Learned estimates of DFT results for real and hypothetical materials (not first-principles results):

Fr2IrCl6 (#225) was studied in ML-HSE06 hybrid DFT, where its estimated band gap equals 1.17 eV.

LiAg3Ru2O6 (#44) was studied in ML-HSE06 hybrid DFT, where its estimated band gap equals 1.25 eV.

Ba3AlN3 (#176) was studied in ML-HSE06 hybrid DFT, where its estimated band gap equals 1.03 eV.

Mg6Te5O (#12) was studied in ML-G0W0 with spin-orbit coupling, where its estimated band gap equals 2.08 eV.

Np4Cu4Te3Se4O (#2) was studied in ML-HSE06 hybrid DFT, where its estimated band gap equals 1.19 eV.

Within ML-HSE06 hybrid DFT, Mn2Co2NiS7 (Cmcm) is found to have an estimated band gap of 0.00 eV.

Within ML-HSE06 hybrid DFT, Ba3Al4Sb2Si4O22 (#147) is found to have an estimated band gap of 5.85 eV.

CsBaCrH6 (#156) was studied in ML-HSE06 hybrid DFT, where its estimated band gap equals 4.42 eV.

Within ML-HSE06 hybrid DFT, CeBiF7 (P21) is found to have an estimated band gap of 3.52 eV.

Within ML-HSE06+D3, Re8Te8Se8HCl31 (#1) is found to have an estimated band gap of 2.16 eV.

BaH2TeO2Cl4 (#31) was studied in ML-HSE06 hybrid DFT, where its estimated band gap equals 4.53 eV.

Within ML-HSE06 hybrid DFT, MnP4 (#92) is found to have an estimated band gap of 1.37 eV.

K4(HNO3)3(NO3)4 (#1) was studied in ML-HSE06 hybrid DFT, where its estimated band gap equals 4.83 eV.

Within ML-HSE06 hybrid DFT, Ti8Si4C3N3 (P2) is found to have an estimated band gap of 0.00 eV.

Within ML-HSE06 hybrid DFT, C5H13NO7 (#4) is found to have an estimated band gap of 6.50 eV.

Within ML-HSE06 hybrid DFT, PaTaB3SbO12 (#14) is found to have an estimated band gap of 4.70 eV.

Ca2CuO2I2 (I4/mmm) was studied in ML-HSE06 hybrid DFT, where its estimated band gap equals 2.28 eV.

Within ML-HSE06 hybrid DFT, Mo3Mg3N (#227) is found to have an estimated band gap of 0.00 eV.

Within ML-HSE06 hybrid DFT, SrTh2NpN5 (#71) is found to have an estimated band gap of 1.37 eV.

InFe(SeO4)F (#15) was studied in ML-HSE06 hybrid DFT, where its estimated band gap equals 2.75 eV.

Within ML-QSGW, PbS2 (#164) is found to have an estimated band gap of 1.27 eV.

Within ML-HSE06 hybrid DFT, Mg3TaO5 (#12) is found to have an estimated band gap of 1.53 eV.

Ba3La2TeH10 (I-42d) was studied in ML-evGW0, where its estimated band gap equals 3.82 eV.

Ca3Sn2S7 (#55) was studied in ML-DD-r2SCANH with spin-orbit coupling, where its estimated band gap equals 1.76 eV.